Within ML-r2SCAN, cubic TmCo12Te6 [Pm-3m] is found to have a Debye temperature TD of 276 K. Within ML-r2SCAN+rVV10, K2Hg3Zr2Se8 [Aea2] is found to have a Debye temperature TD of 166 K. tetragonal Y2SeGa [P4/mmm] was studied in ML-r2SCAN, where its Debye temperature TD equals 300 K. tetragonal MoV8 [I4/mmm] was studied in ML-r2SCAN, where its Debye temperature TD equals 364 K. Within ML-r2SCAN+rVV10, RbInSb4 [C2] is found to have a Debye temperature TD of 145 K. trigonal SrSbRuO6 [P-31c] was studied in ML-r2SCAN, where its Debye temperature TD equals 416 K. Within ML-r2SCAN, triclinic La6Zn4CdMo3O23 [P-1] is found to have a Debye temperature TD of 414 K. Within ML-r2SCAN, rhombohedral SnMo6Te8 [R-3] is found to have a Debye temperature TD of 182 K. hexagonal KAu [P63/mmc] was studied in ML-r2SCAN+rVV10, where its Debye temperature TD equals 128 K. Within ML-r2SCAN, hexagonal Ba2La2MgIn [P-62m] is found to have a Debye temperature TD of 149 K. Within ML-r2SCAN, LuScZnIn6Cu2 [P63/mmc] is found to have a Debye temperature TD of 238 K. Within ML-r2SCAN, CaLaPd10 [Pmmm] is found to have a Debye temperature TD of 283 K. Within ML-r2SCAN+rVV10, orthorhombic La12Tl4Sn5P6Se7 [C222] is found to have a Debye temperature TD of 242 K. Within ML-r2SCAN, Mg2RhCu2 [P2] is found to have a Debye temperature TD of 345 K. Within ML-r2SCAN, Hf2BiP [P63/mmc] is found to have a Debye temperature TD of 291 K. Within ML-r2SCAN+rVV10, rhombohedral SnP2O3S3 [R3] is found to have a Debye temperature TD of 242 K. Within ML-r2SCAN, orthorhombic Eu2InIrPdRh [Pnma] is found to have a Debye temperature TD of 206 K. monoclinic PdMgTe4 [C2/m] was studied in ML-r2SCAN+rVV10, where its Debye temperature TD equals 192 K. rhombohedral Sc8B3NS3 [R-3m] was studied in ML-r2SCAN, where its Debye temperature TD equals 622 K. TiNiPdSc [I-4m2] was studied in ML-r2SCAN, where its Debye temperature TD equals 306 K. tetragonal BaBe4Te2As6 [P-4] was studied in ML-r2SCAN, where its Debye temperature TD equals 328 K. tetragonal La4AsF3 [I4/mmm] was studied in ML-r2SCAN+rVV10, where its Debye temperature TD equals 280 K. Within ML-r2SCAN, Sc2CrAg [P4/mmm] is found to have a Debye temperature TD of 323 K. rhombohedral Y3Pt7Ga2 [R-3m] was studied in ML-r2SCAN, where its Debye temperature TD equals 290 K. monoclinic Mn3Zn4Si2 [C2] was studied in ML-r2SCAN, where its Debye temperature TD equals 424 K. orthorhombic Rb2CaO2 [Pbcn] was studied in ML-r2SCAN, where its Debye temperature TD equals 231 K. orthorhombic Ti2CoIr2PtAl2 [Cmmm] was studied in ML-r2SCAN, where its Debye temperature TD equals 388 K. monoclinic C10Sr11F2NO2 [Pc] was studied in ML-r2SCAN+rVV10, where its Debye temperature TD equals 346 K. Y6Cr2N6H [R-3] was studied in ML-r2SCAN, where its Debye temperature TD equals 575 K. tetragonal BaSc2Bi2 [I4/mmm] was studied in ML-r2SCAN+rVV10, where its Debye temperature TD equals 177 K. cubic Sr2LiPtPb2 [P-43m] was studied in ML-r2SCAN, where its Debye temperature TD equals 168 K. Within ML-r2SCAN, Ca4Al2Si2Te3 [C2/c] is found to have a Debye temperature TD of 302 K.